Estimates, from a fitted model

Columns: ML-estimated band gap energy [electron volts]; ML-estimated average volume per atom [Å³]; ML-estimated formation enthalpy [eV/atom]
Eu0.5Ba0.5Cd2As2: 0.67 26.1 -0.72
K2Nb0.8V0.2AgS4: 2.2 27.1 -1.1
AlCoO3: 2.4 8.56 -2.4
Cd5BaSe6: 1.9 28.2 -1.0
NdMg3TlCd9Te14: 1.6 33.4 -0.67
EuLu2Se3.84S0.16: 1.8 26.2 -2.1
ZnTlSbSe3: 1.4 27.6 -0.47
Al2As2SeS5: 2.2 23.6 -0.69
ZrTeSeO7: 4.0 14.77 -1.9
CoRe2(SGa)2: 0.59 16.12 -0.49
Al0.9Ga0.1As0.42Sb0.58: 1.5 26.1 -0.38
BeSiP2: 2.0 16.54 -0.50
CaCeO4: 2.9 13.21 -3.2
CsLaZnSe3 (No. 63): 2.8 32.0 -1.7
CsGaO2: 4.9 18.28 -2.1
Cs3GaAs0.1P1.9: 1.4 37.6 -0.58
Pt0.85W0.15O2: 1.4 11.19 -0.8
PbZn1.8Ni0.2Te4: 0.59 30.2 -0.37
CsBi0.1Sb0.9O6: 2.8 18.18 -0.9
Bi2Sn4Te7 (No. 160): 0.21 32.3 -0.29
BaZrS1.2Te1.8: 0.77 29.7 -1.7
Al0.57Ga0.43Sb: 1.3 28.7 -0.25
K0.3Ag0.7In3Te5: 0.74 34.5 -0.42
Cu4Mg(GeTe3)2: 0.64 26.0 -0.27
GaAs0.9Sb0.1: 1.1 23.2 -0.38
Na2Te0.92Se0.08: 2.3 31.7 -1.1
PbTe0.5S0.5: 0.34 29.7 -0.42
Rb0.9K0.1La2O3H (No. 71): 4.3 17.42 -2.8
TaBaS2: 0.64 23.2 -1.6
Cs2AgSb(IBr2)2: 2.2 37.8 -1.1
Y0.25La0.75As: 0.41 27.6 -1.7
AgBaO4P: 4.1 14.96 -2.5